Machine-learning estimates for real and hypothetical materials

crystal, space group, case, theory, remark, result
amorphous 71.7Na₂O-17Al₂O₃-11.3TiO₂ (mol%), -, -, ML-r2SCAN+rVV10, a learned potential made the glass, Young's modulus (Y) 49 GPa
Cd₈Ra₂₃FeTe₃₂, P-42m, -, ML-r2SCAN+rVV10, -, shear modulus μ 15 GPa
amorphous 62.4La₂O₃-21.1Al₂O₃-16.5SiO₂ (mol%), -, -, ML-r2SCAN with HSE06's shift, a learned potential made the glass; this method failed a lab check, predicted Tauc gap energy ET 5.4 eV
a-Al₀.₈₂Hf₀.₁₃Sr₀.₀₅O₀.₆₁₆N₀.₆₁₆, -, -, ML-r2SCAN with HSE06's shift, a learned potential made the glass; this method failed a lab check, predicted Tauc gap energy ET 4.1 eV
AgAlSiS4, I-4, -, ML-r2SCAN, -, ε(0) 7
NaV3O8, Ibam, "(101) surface, from the bulk band edges", ML-r2SCAN, -, valence band maximum below the vacuum level 8.0 eV
Ba₄AsO₂, R-3m, -, ML-rev-vdW-DF2, -, predicted bandgap 0.0 eV
V₇Cu₂Ni₈W₇, Imma, -, ML-r2SCAN+rVV10, -, shear modulus μ 113 GPa
BaLa₂Cr₂O₇, I4/mmm, -, ML-HSE06, -, optical dielectric constant 4.7
Fe6Ni5Pt, Cmmm, (132) surface, ML-RPBE, -, RPBE adsorption energy of OH -0.4 eV
interface between Ti₀.₇Zr₀.₃O₂ and gallium nitride, -, -, ML-r2SCAN with hybrid band edges, a learned potential made the glass; this method failed a lab check, electron barrier from the semiconductor into the insulator 0.7 eV
dicalcium nitride contact to 1L-SnS, -, -, ML-r2SCAN+rVV10 with HSE06 band edges, this method failed a lab check, n-type SBH 0.9 eV
V₁₅AuC₈ (10-1), Cm, -, ML-r2SCAN, -, r2SCAN-calculated oxygen adsorption energy ΔE_O -2.8 eV
Ca₂MnSe₃, Pnma, -, ML-r2SCAN+rVV10, -, K0 48 GPa
ScZr₂Ti₂, P4/mbm, -, ML-PBEsol, -, intrinsic resistivity at 300 K 123 micro-ohm cm
Sr₂Zn₂B₆O₁₃, P-1, -, ML-r2SCAN+rVV10, -, shear modulus μ 35 GPa